A fitted model's guesses for real and hypothetical materials.

- ordered GaSb0.75As0.25 in I-42m, no. 121, interstitial Fe: an ML model of the study of a defect (r2SCAN+rVV10, against HSE06's band edges) (remark: further charges may be stable) defect formation energy for a midgap Fermi level, minimized over the allowed atomic chemical potentials 2.3 eV
- monolayer ZrNCl on Pt3Sn(111): ML-r2SCAN+rVV10 with HSE06 band edges (remark: this method failed a lab check) electron barrier height 0.4 eV
- non-crystalline Sn0.72Ga0.14Ti0.14O1.93: ML-r2SCAN+rVV10 (remark: a learned potential made the glass) volumetric mass density 6.1 g/cc
- GaSe monolayer in contact with Ir(100): ML-r2SCAN+rVV10 with HSE06 band edges (remark: this method failed a lab check) electron barrier height 1.1 eV
- stack of two ScAgP2Se6 monolayers: ML-r2SCAN+rVV10 (remark: this method failed a lab check) work of separation 0.25 J m-2
- Ge10 Pb1 Pt1 Se4 Te3 in P21, no. 4, T = 300 K: ML-r2SCAN+rVV10 κL (isotopically pure) 1.3 W/m·K
- As3 Ca2 Hg2 K4 Sb1 in P-4m2, no. 115: ML-r2SCAN+rVV10 me* 0.16 m0
- La3GeC in Pm-3m, (111) surface: ML-DFT (r2SCAN) surface energy σ 0.9 J m-2
- Sc1 Si1 in Fm-3m, no. 225, (001) surface plane: ML-DFT (r2SCAN) E_vac − EF 4.3 eV
- Bi1 C2 Zr8 in C2, no. 5, neutral vacant Bi site, bismuth chemical potential at its upper limit: ML-DFT (r2SCAN) defect formation enthalpy ΔHf 3.4 eV
- FeNi(101) (P4/mmm)/AgScO2(0001) (R-3m) contact, coincidence cell 3: ML-r2SCAN+rVV10 with HSE06 band edges (remark: this method failed a lab check) electron barrier height 2.8 eV
- In0.0625Al0.9375As/MgS0.8125Se0.1875 heterojunction, strained to GaAs (110): ML-HSE06+SOC (remark: this method failed a lab check) VBO (first layer − the second layer) 2.1 eV
- B1 Fr1 Na2 S3 in Pmmn, no. 59: ML-r2SCAN+rVV10 formation energy -1.2 eV/atom
- At1 Au2 Ca1 F13 Ra1 in P-1, no. 2: ML-r2SCAN+rVV10 shear modulus of elasticity 15 GPa
- Au1 Ga1 La1 in Pnma, no. 62, neutral vacant La site, lanthanum chemical potential at its upper limit: ML-DFT (r2SCAN) defect formation enthalpy ΔHf 3.1 eV
- non-crystalline As49Te51: ML-hybrid DFT (HSE06) (remark: a learned potential made the glass) estimated E_gap (excl. tail states) 1.3 eV